VBiCa2O6 (Cmc2_1), Sn-for-Bi substitution | ML-DFT-HSE06 (remark: further charges may be stable) | transition level above valence band (0/-1): 2.28 eV
K2TiS3 (P-1), K vacancy | ML-r2SCAN+rVV10 with HSE06 band edges (remark: further charges may be stable) | transition level above valence band (0/-1): 0.70 eV
gallium phosphide (F-43m), P-on-Ga antisite | ML-r2SCAN with HSE06 band edges (remark: further charges may be stable) | transition level above valence band (0/-1): 1.93 eV
Ga2Sr3P4 (C2/c), N-for-P substitution | ML-r2SCAN with HSE06 band edges (remark: further charges may be stable) | transition level above valence band (0/-1): 1.67 eV
ZrSiC2 (Pbca), In-for-Zr substitution | ML-DFT-HSE06 (remark: further charges may be stable) | transition level above valence band (0/-1): 0.20 eV
HgAg2GeTe2S2 (C2), vacancy on the Ag sublattice | ML-DFT-HSE06 (remark: further charges may be stable) | transition level above valence band (0/-1): 0.04 eV
BaAl4O7 (Pnma), K on Ba's site | ML-DD-RSH-CAM (remark: further charges may be stable) | transition level above valence band (0/-1): 2.42 eV
GeSe2O6 (Pa-3), Sb-for-Ge substitution | ML-DFT-HSE06 (remark: further charges may be stable) | transition level above valence band (0/-1): 4.16 eV
LiLa2VO6 (C2), N on O's site | ML-r2SCAN with HSE06 band edges (remark: further charges may be stable) | transition level above valence band (0/-1): 1.87 eV
InCa(N3)3·H2O (P-1), In vacancy | ML-r2SCAN with HSE06 band edges (remark: further charges may be stable) | transition level above valence band (0/-1): 1.75 eV
HoAs5O12 (R-3m), vacancy on the O sublattice | ML-DD-RSH-CAM (remark: further charges may be stable; 4f levels left out) | transition level above valence band (0/-1): 5.50 eV
RbThScP2Au3 (P-1), interstitial Au | ML-r2SCAN with HSE06 band edges (remark: further charges may be stable) | transition level above valence band (0/-1): 0.44 eV
NiBaO2 (Cmcm), H interstitial defect | ML-r2SCAN with HSE06 band edges (remark: further charges may be stable) | transition level above valence band (0/-1): 1.85 eV
La3Au3Bi4 (I-43d), Zr on La's site | ML-DFT-HSE06 (remark: further charges may be stable) | transition level above valence band (0/-1): 0.83 eV
BaSe (Fm-3m), K on Ba's site | ML-r2SCAN+rVV10 with HSE06 band edges (remark: further charges may be stable) | transition level above valence band (0/-1): 0.32 eV
Cd4Te3Se (R3m), Sc-for-Cd substitution | ML-DFT-HSE06 (remark: further charges may be stable) | transition level above valence band (0/-1): 1.59 eV